Surrogate-model predictions for known or invented materials (not simulated directly):

We ran ML-r2SCAN+rVV10 on Y3CeTl4Se8 (P-42c, no. 112) and found that its electron effective mass is 4.5 m₀.

When ScCsGeCl6 (P312, no. 149) is calculated with ML-r2SCAN+rVV10, the electron effective mass is 16.6 m₀.

We ran ML-r²SCAN on Nb2ZnSiS4 (I-42m, no. 121) and found that its electron effective mass is 0.60 m₀.

When Sr3Al2O6 (C2/m) is calculated with ML-r²SCAN, the electron effective mass is 0.49 m₀.

We ran ML-r²SCAN on CuMgCa6O8 (C2/c, no. 15) and found that its electron effective mass is 10.0 m₀.

We ran ML-r2SCAN+rVV10 on C13H19N3O5 (P2_1, no. 4) and found that its electron effective mass is 9.9 m₀.

We ran ML-r2SCAN+rVV10 on TlSeAt (P3m1, no. 156) and found that its electron effective mass is 0.28 m₀.

When Rb2SrCl3F (P21/c) is calculated with ML-r2SCAN+rVV10, the electron effective mass is 0.47 m₀.

We ran ML-r2SCAN+U+rVV10 on Sr3Ca9N8 (R-3) and found that its electron effective mass is 0.31 m₀.

When TiSn2O6 (P4_2/mnm, no. 136) is calculated with ML-r²SCAN, the electron effective mass is 1.11 m₀.

We ran ML-r2SCAN+rVV10 on Tl4HfC5O12 (Pccn, no. 56) and found that its electron effective mass is 1.38 m₀.

We ran ML-r²SCAN on TaBi3O7 (C222_1, no. 20) and found that its electron effective mass is 0.79 m₀.

We ran ML-r2SCAN+U on Cs2LiCrF6 (P-3m1) and found that its electron effective mass is 22.2 m₀.

We ran ML-r2SCAN+rVV10 on Si22H30FeO4 (P-1, no. 2) and found that its electron effective mass is 7.9 m₀.

When Ac3CeK4S8 (R-3m, no. 166) is calculated with ML-r2SCAN+rVV10, the electron effective mass is 13.4 m₀.

When Bi6Mg4O13 (Amm2, no. 38) is calculated with ML-r²SCAN, the electron effective mass is 0.52 m₀.

When C6H8CoBrN2 (P2_1/c, no. 14) is calculated with ML-r2SCAN+rVV10, the electron effective mass is 17.4 m₀.

We ran ML-r2SCAN+U+rVV10 on URb2Br6 (Fm-3m, no. 225) and found that its electron effective mass is 7.8 m₀.

We ran ML-r2SCAN+U on SnHf2O6 (R32, no. 155) and found that its electron effective mass is 0.55 m₀.

When Al2ScYO6 (P-3m1, no. 164) is calculated with ML-r²SCAN, the electron effective mass is 1.47 m₀.

When Sr2B2F7 (C2/m, no. 12) is calculated with ML-r²SCAN, the electron effective mass is 0.94 m₀.

We ran ML-r2SCAN+U on UCaLiF8 (I-4, no. 82) and found that its electron effective mass is 28 m₀.

We ran ML-r²SCAN on Cd3MnRb4B4H16Cl8 (C2, no. 5) and found that its electron effective mass is 0.92 m₀.

When Na3BiPt2Nb2O12 (C2) is calculated with ML-r²SCAN, the electron effective mass is 1.31 m₀.